Rough figures, taken from calculations and perturbed at random.

Entry for Pnnm Zr2Se(110) on Fm-3m KI(100) (remark: this method failed a lab check: work of separation): approximate r2SCAN+rVV10 work of separation (WoS) = 0.37 J m-2.
In approximate r2SCAN+rVV10, the work of separation (WoS) associated with P63/mmc Ti(10-10) on I-42m V3S(100) is about 3.7 J m-2.
Our approximate r2SCAN+rVV10 estimate of the work of separation (WoS) for R-3m GeSb2Te4(0001) on Fd-3m Si(111) is about 0.77 J m-2.
Our approximate r2SCAN+rVV10 estimate of the work of separation (WoS) for Ta(100) [Im-3m] on top of Ba2ZnBi2(010) [Ibam] (remark: this method failed a lab check: work of separation) is about 1.42 J m-2.
If approximate r2SCAN+rVV10 is used for FeAl6(100) [Cmcm] on top of AgInS2(101) [I-42d] (remark: this method failed a lab check: work of separation), the resulting work of separation (WoS) is about 1.1 J m-2.
The value we adopt for the approximate r2SCAN+rVV10 interfacial cleavage energy of Cu(001)/MoB(110) is 3.57 J m-2.
The short answer is that the approximate r2SCAN+rVV10 work of separation (WoS) for Ta4AlC3(0001) [P6_3/mmc] on top of MgB2(0001) [P6/mmm] is about 7.28 J m-2.
For the work of separation (WoS) for PdAs2(111) [Pa-3] on top of La2BiO2(101) [I4/mmm], the approximate r2SCAN+rVV10 value is about 1.7 J m-2.
The approximate r2SCAN+rVV10 prediction for the work of separation (WoS) of Pnma GeSe(100) on P3121 GeO2(10-11) is about 0.78 J m-2.
The work of separation (WoS) obtained with approximate r2SCAN+rVV10 for HfSiS(001) [P4/nmm] on top of Sc2O3(100) [Ia-3] (remark: this method failed a lab check: work of separation) is 1.1 J m-2.
The approximate r2SCAN+rVV10 functional places the work of separation (WoS) for LiCoO2(10-14) [R-3m] on top of HfPdSn(100) [F-43m] at about 1.75 J m-2.
The value we adopt for the approximate r2SCAN+rVV10 work of separation (WoS) of Ir(100) [Fm-3m] on top of CaGeN2(001) [I-42d] (remark: this method failed a lab check: work of separation) is 3.59 J m-2.
For Y(0001)/SnO2(100) (remark: the interface didn't stay intact; this method failed its lab check), the approximate r2SCAN+rVV10 interfacial cleavage energy is 6.23 J m-2.
The approximate r2SCAN+rVV10 work of separation (WoS) for NbB2(10-11) [P6/mmm] on top of ThOS(001) [P4/nmm] (remark: this method failed a lab check: work of separation) is about 0.72 J m-2.
The value we adopt for the approximate r2SCAN+rVV10 work of separation (WoS) of Fd-3m YIr2(111) on P42/mnm MgF2(101) (remark: this method failed a lab check: work of separation) is about 0.79 J m-2.
At the approximate r2SCAN+rVV10 level, the work of separation (WoS) for Ag(100) [Fm-3m] on top of BaO(100) [Fm-3m] (remark: this method failed a lab check: work of separation) is about 0.7 J m-2.
The predicted work of separation (WoS) for MgBe2N2(0001) [P-3m1] on top of BaZnO2(0001) [P3_121], using approximate r2SCAN+rVV10, is about 1.56 J m-2.
